Within ML-r2SCAN+rVV10, CuSbAsO6 (C2/c, No. 15) is found to have a shear modulus of 58 GPa. Within ML-DFT-r2SCAN, Ba2SiSn2O2 (P31m) is found to have an estimated band gap of 0.0 eV.